| compound | symmetry | functional | electronic permittivity |
|---|---|---|---|
| BiNaSe2 | R-3m | ML-HSE06 | 9 |